Estimated by a model fitted to DFT

According to ML-predicted r2SCAN+rVV10, a film of Th(111) on SrNbO$_3$(010) has a work of separation W$_{sep}$ of 2 J m⁻². According to ML-predicted r2SCAN+rVV10, a film of PtSb(10$\bar{1}$0) on MoSi$_2$(101) has a work of separation W$_{sep}$ of 2.1 J m⁻². At the ML-predicted r2SCAN+rVV10 level, a film of HfPdSn(100) on DyNiSb(100) shows a work of separation W$_{sep}$ of 3.1 J m⁻². At the ML-predicted r2SCAN+rVV10 level, a film of Ga$_2$Se$_3$(010) on HgCdTe$_2$(100) [zincblende (110)] shows a work of separation W$_{sep}$ of 0.4 J m⁻². According to ML-predicted r2SCAN+rVV10, a film of Ti$_2$O(10$\bar{1}$0) on hexagonal NbN(10$\bar{1}$0) has a work of separation W$_{sep}$ of 4.5 J m⁻². At the ML-predicted r2SCAN+rVV10 level, a film of TaS$_2$(0001) on Ta$_2$Si(112) shows a work of separation W$_{sep}$ of 2.6 J m⁻². According to ML-predicted r2SCAN+rVV10, C2/m TiO(20-1) on P4/nmm TaMoN(001) has a work of separation W$_{sep}$ of 1.6 J m⁻². At the ML-predicted r2SCAN+rVV10 level, a film of K$_2$Se(110) on Rb$_2$Te(111) shows a work of separation W$_{sep}$ of 0.3 J m⁻². According to ML-predicted r2SCAN+rVV10, a film of LuN(100) on CaF$_2$(111) has a work of separation W$_{sep}$ of 0.9 J m⁻². At the ML-predicted r2SCAN+rVV10 level, a film of Ti$_2$AlC(0001) on MgBe$_2$N$_2$(0001) (remark: this method failed a lab check: work of separation) shows a work of separation W$_{sep}$ of 3.3 J m⁻². At the ML-predicted r2SCAN+rVV10 level, a film of Pb(111) on SiC(111)A [F$\bar{4}$3m] (remark: this method failed a lab check: work of separation) shows a work of separation W$_{sep}$ of 2.1 J m⁻². According to ML-predicted r2SCAN+rVV10, a Zn(0001) coating on LaB$_6$(111) (remark: this method has passed no lab check, and failed one on pairs that react) has a work of separation W$_{sep}$ of 1.1 J m⁻².